Properties predicted by machine learning for known or invented materials (not simulated directly):

According to ML-HSE06 + spin-orbit coupling, the AlxGa1−xN (x = 0.125)/GaAs heterojunction on GaN(0001) (remark: this method failed a lab check) has a band offset CBM(GaAs) − CBM(Al0.125Ga0.875N) of -0.3 eV.